Note: every value here is a machine-learned estimate of the named method's result; none was calculated or measured. Some random noise has been added.

Density functional theory with ML-hybrid DFT (HSE06) puts the association energy (neutral defects, positive means attraction) for the Li_Ge–Li_i pair in zinc-blende Si0.5Ge0.5 (F-43m, #216, modeled as an ordered alloy) at about 1.73 eV.
Note on a nearest-neighbor Cl_Si–Fe_i pair in diamond cubic silicon: binding energy (positive if they attract) (between neutral defects) with ML-hybrid DFT (HSE06) is about 1.9 eV.
The ML-hybrid DFT (HSE06) number for the trap binding energy (last interstitial only, all species neutral, positive if trapped) of an interstitial Al atom attached to the vacancy-dopant cluster P4V in α-Ge is about 4.3 eV.
For the pairing energy (energy released on pairing) for neutral pair from neutral constituents for a Ge dopant on a Ga site adjacent to a vanadium dopant on a Ga site in AsGa, the ML-hybrid DFT (HSE06) value is about 0.7 eV.
If you need the capture energy (drop in energy on adding one neutral interstitial to the neutral cluster) for a single Ta interstitial added to a vacancy whose nearest neighbours include two Se in Ge, ML-hybrid DFT (HSE06) gives 2.31 eV.
The ML-hybrid DFT (HSE06) prediction for the binding energy of the complex for neutral defects (> 0 is attractive) of interstitial Ni next to interstitial vanadium in diamond-cubic Ge (Fd-3m) is 1.09 eV.
The short answer is that the ML-hybrid DFT (HSE06) association energy (isolated defects minus complex) for neutral defects for a vanadium interstitial defect neighboring substitutional Li on the Ge site in zinc-blende Si₀.₅Ge₀.₅ (ordered arrangement of the alloy atoms) is 2.53 eV.
In ML-DFT (r2SCAN), the segregation energy (best interface site versus semiconductor bulk, negative values favour pile-up) associated with an interstitial Cu atom at the plane of contact between HfGe (FeB type) and Si(110) (remark: an idealized interface) is -1.65 eV.
With the ML-hybrid DFT (HSE06) functional, the neutral complex binding energy for a pair of adjacent defects in WSe2 monolayer comprising one Hf atom adsorbed on the sheet and F substituting for Se works out to 3.1 eV.
For B occupying one Si site at the interface that Si(110) forms with TaRh3 (relaxed from COD 1537859) (remark: an idealized interface), ML-DFT (r2SCAN) gives the segregation energy (energy change on moving the dopant from inside the semiconductor to its most stable interface site) as -0.7 eV.
For the neutral-interstitial binding energy for a single Ti interstitial trapped by a single Sb2V defect in Ge, the ML-hybrid DFT (HSE06) value is 2.4 eV.
